Task: estimate the ML-DFT (r2SCAN) result for crystalline MoPtN2 on amorphous Al2O3 with 7 O/nm² between them (remark: a learned potential made the glass; this method failed a lab check).
Answer: effective work function 6.06 eV

Q: What does ML-r²SCAN, quasi-harmonic to first order give for Na2Mo4O9 [Fd-3m]?
A: The mean linear thermal expansion at 300 K by r2SCAN is 6.8 10⁻⁶/K.

Task: estimate the ML-r²SCAN+rVV10 result for amorphous GeAsTeS (atomic ratio Ge:As:Te:S = 20:51:5:24) (remark: a learned potential made the glass).
Answer: Young's modulus 28.6 GPa

Task: estimate the ML-r²SCAN+rVV10 result for the titanium ditelluride/1L α-In2Se3 (octahedral indium down) contact.
Answer: unrelaxed work of separation 0.26 J/m²